monoclinic Li<sub>8</sub>Sc<sub>3</sub>B<sub>21</sub>S<sub>36</sub>F<sub>8</sub> (Cc) by ML-r²SCAN → total IR intensity 18810 km/mol
tetragonal Y<sub>2</sub>Zn<sub>4</sub>CdSe<sub>8</sub> (I4/mmm) by ML-HSE → estimated minimum direct band gap with spin-orbit coupling 1.47 eV